Surrogate-model predictions for real and hypothetical materials (not first-principles results)

Q: What does an ML model of a learned potential give for amorphous Si18As15Se67?
A: The density is 3.5 g/cc.

Task: estimate the ML model of a learned potential result for amorphous Si41Sr38La21 oxide.
Answer: density 4.2 g/cc

Q: What does an ML model of a learned potential give for amorphous Mg41Si38La13Al8 oxide?
A: The density is 3.3 g/cc.

Task: estimate the ML model of a learned potential result for amorphous 30.7Al2O3-35.3SrO-23.5SiO2-10.5TiO2 (mol%).
Answer: density 3.3 g/cc

Q: What does an ML model of a learned potential give for amorphous Ta55Si25Sc20 oxide?
A: The density is 5.3 g/cc.

Task: estimate the ML model of a learned potential result for amorphous Ge27As18S55.
Answer: density 3.1 g/cc

Task: estimate the ML model of a learned potential result for amorphous As31S25Se44.
Answer: density 3.7 g/cc

Q: What does an ML model of a learned potential give for amorphous Si40S48Te12?
A: The density is 2.2 g/cc.

Q: What does an ML model of a learned potential give for amorphous Ge24Te12Se52S12?
A: The density is 4.0 g/cc.

Task: estimate the ML model of a learned potential result for amorphous Si84La16 oxynitride with 36% N.
Answer: density 3.3 g/cc

Q: What does an ML model of a learned potential give for amorphous 45MgO-36.7SiO2-18.3Y2O3 (mol%)?
A: The density is 3.7 g/cc.

Task: estimate the ML model of a learned potential result for amorphous 90Ga2O3-10Sc2O3 (mol%).
Answer: density 4.2 g/cc